## Pr3Fe4Ga4 in #217, (110)-oriented surface
ML-RPBE results
RPBE ΔE_ads(*N): -1.29 eV

## MgSc2S4 in Cm
ML-r2SCAN results
shear elastic modulus: 36.2 GPa

## amorphous La64W21P15 oxide
ML-r2SCAN results
remark: a learned potential made the glass
static dielectric constant: 17.9

## P-3m1 PtTe2(0001) on I41/amd TiO2(112)
ML-r2SCAN+rVV10 results
remark: this method failed a lab check
interfacial work of separation: 0.31 J m⁻²

## C8H12ClPO6 in #2
ML-HSE06 results
estimated energy band gap: 5.03 eV

## GaSiAsO5 in #1
ML-r2SCAN+rVV10 results
estimated energy band gap: 4.32 eV

## Li2Fe(OH)6·2H2O in P21/c
ML-r2SCAN results
effective hole mass: 26.7 mₑ

## cubic LaZn(110) on rhombohedral LaAlO3(10-14)
ML-r2SCAN+rVV10 with HSE06 band edges results
remark: this method failed a lab check
electron injection barrier: 0.89 eV

## Ba2LuOsO6 in #225
ML-r2SCAN results
static relative permittivity: 22.2

## Sc2CoCuSn2S6 in #62
ML-r2SCAN results
electronic part of the relative permittivity at the r²SCAN level: 12.2

## P-6m2 WC(10-10) on P3221 SiO2(10-10)
ML-r2SCAN+rVV10 with HSE06 band edges results
remark: this method failed a lab check
electron injection barrier: 3.53 eV

## Rb(H2S)(SeH) in #12, (22-1)-oriented surface
ML-r2SCAN+rVV10 results
ionization potential: 5.25 eV

## SrZnO2 in #115
ML-HSE06 results
ε_inf: 3.59

## cubic Ag(100) on orthorhombic BaGeO3(001)
ML-r2SCAN+rVV10 with HSE06 band edges results
remark: this method failed a lab check
electron injection barrier: 1.59 eV

## HfTeS in Aem2
ML-r2SCAN+rVV10 results
compression modulus: 30.6 GPa

## Pt3Sn(111)/Zr-terminated orthorhombic perovskite-type SrZrO3(101)
ML-r2SCAN+rVV10 with HSE06 band edges results
electron injection barrier: 2.62 eV

## AgBiPdS3 in P212121, Mn on Bi's site
ML-r2SCAN+rVV10 with HSE06 band edges results
remark: further charges may be stable
(0/1-) charge transition level above the VBM: 0.65 eV

## Mg4Zn12SeS15 in P212121
ML-r2SCAN results
estimated energy band gap: 2.92 eV

## Al2GeSiSb2O12 in #35
ML-r2SCAN results
estimated energy band gap: 3.00 eV

## CsUO3 in #11
ML-r2SCAN, with HSE06's ε∞ results
static relative permittivity: 12.6

## RaO in #194
ML-r2SCAN results
estimated energy band gap: 2.39 eV

## Fe3GaSi3 in #129, neutral Si vacancy defect (Vac_Si), Si-rich
ML-r2SCAN results
formation energy E_f: 1.25 eV

## NiRh6Ir in #12, neutral Ir vacancy defect (Vac_Ir), Ir-rich
ML-r2SCAN results
formation energy E_f: 1.86 eV

## Al(Ca) alloy at 650 K
ML-r2SCAN results
Gibbs energy of GB segregation: -1.08 eV

## PrPSe4 in C2/m
ML-r2SCAN and r2SCAN+rVV10 results
ε_inf: 6.01

## HfNb3C4 in #166, (10-14)-oriented surface
an ML model of the study of adsorption in HSE06 (starting from r2SCAN's structures) results
E_ads(H) from HSE06: -0.05 eV

## amorphous Nb80Na20 oxide
ML-r2SCAN results
remark: a learned potential made the glass
static dielectric constant: 21.0

## Ta6Zn2Pd9Ru3Rh20 in P-4m2
ML-r2SCAN results
E_f: -0.37 eV/atom

## Zr2Pt2AlBi in I-42d
ML-HSE06 results
estimated energy band gap: 1.29 eV

## glassy 63.9Lu2O3–36.1SiO2 (mol%)
ML-r2SCAN with HSE06's shift results
remark: a learned potential made the glass; this method failed a lab check
estimated optical gap E_opt from Tauc extrapolation: 5.44 eV

## glassy 46.2Al2O3–48.5HfO2–5.3Ta2O5 (mol%)
ML-r2SCAN+rVV10 results
remark: a learned potential made the glass
formation energy E_f: -3.38 eV/atom

## Ta2B contact to SiGe(001)
ML-r2SCAN with HSE06 band edges results
remark: this method failed a lab check
electron injection barrier: 0.56 eV